Estimated by a model fitted to DFT

At the ML-predicted DFT-HSE06 level, a pair made of a Si dopant on an O site and the Fe interstitial in ferroelectric orthorhombic HfO₂ shows a pairing energy ((Si_O–Feᵢ)⁻² formed from Si_O⁻² + Feᵢ⁰, positive = bound) of 0.79 eV.
According to ML-predicted DFT-HSE06, a pair made of an In dopant on a C site and the Li interstitial in 3C-CSi has a pairing energy (Fermi level at the conduction band minimum, positive = bound) of 1.01 eV.